CaZr4N6 in Cmcm by ML-DFT-r2SCAN => bulk modulus 189 GPa
1L TiS3 contacted by TaSe2 by ML-r2SCAN+rVV10 with HSE06 band edges (remark: this method failed a lab check) => n-type Schottky barrier 0.79 eV